{"formula": "AlGaAs2(110) contacted by Ta2C", "xc": "ML-r2SCAN meta-GGA", "interfacial energy [J/m^2]": 1.4}
{"formula": "CdGa6", "sg": "Cmcm", "xc": "ML-HSE06 hybrid DFT", "predicted E_g [eV]": 0.0}
{"formula": "In0.1875Al0.6875Ga0.125P/AlAs1−xPx (x = 0.8125), strained to GaAs (001)", "xc": "ML-HSE06 + SOC", "remark": "this method failed a lab check", "CBO (AlAs0.1875P0.8125 − In0.1875Al0.6875Ga0.125P) [eV]": -0.2}
{"formula": "PtSi23O48", "sg": "Cmmm", "xc": "ML-r2SCAN meta-GGA", "modulus of rigidity [GPa]": 210}
{"formula": "Y8Mg6ZnTe3Se16", "sg": "Amm2", "xc": "ML-r2SCAN meta-GGA", "bulk elastic modulus [GPa]": 58}
{"formula": "Fe6Ca4O13", "sg": "P63mc", "xc": "an ML model of an optimally tuned hybrid with spin-orbit coupling", "predicted E_g [eV]": 3.3}
{"formula": "InAs0.1875P0.8125/In0.5Al0.5As0.5P0.5 on GaAs(110)", "xc": "ML-HSE06 + SOC", "remark": "this method failed a lab check", "CBO (In0.5Al0.5As0.5P0.5 − InAs0.1875P0.8125) [eV]": 0.4}
{"formula": "Sr5Ru4O15", "sg": "P4/n", "xc": "ML-r2SCAN meta-GGA", "formation energy from the elements [eV/atom]": -2.1}
{"formula": "Ga5PdRu4 (104) surface", "sg": "P4/mmm", "xc": "ML-r2SCAN meta-GGA", "electron work function [eV]": 4.8}
{"formula": "LaCu7Zn5", "sg": "Imm2", "xc": "ML-r2SCAN meta-GGA", "predicted E_g [eV]": 0.0}
{"formula": "non-crystalline Sb8Ge6Se80Te6", "xc": "ML-r²SCAN+rVV10", "remark": "a learned potential made the glass", "formation energy [eV/atom]": 0.0}
{"formula": "InxGa1−xAs (x = 0.5)/Si0.34375Ge0.5625Sn0.09375, strained to GaSb (001)", "xc": "ML-HSE06 + SOC", "remark": "this method failed a lab check", "CBO (Si0.34375Ge0.5625Sn0.09375 − In0.5Ga0.5As) [eV]": 0.2}
{"formula": "CrNdO4Br", "sg": "P-1", "case": "interstitial H (H_i)", "xc": "ML-r²SCAN with HSE06 band edges", "remark": "further charges may be stable; 4f levels left out", "(+1/0) thermodynamic transition level above the valence band edge [eV]": 1.1}
{"formula": "Li2NiPd3", "sg": "Cmmm", "case": "neutral Ni vacancy, Ni-rich", "xc": "ML-r2SCAN meta-GGA", "formation energy [eV]": 0.9}
{"formula": "Mn10Al11Ni8Ir9", "sg": "I4/mmm", "xc": "ML-r2SCAN meta-GGA", "bulk elastic modulus [GPa]": 186}
{"formula": "Yb4As2O", "sg": "I4/mmm", "xc": "ML-r2SCAN meta-GGA", "formation energy from the elements [eV/atom]": -1.9}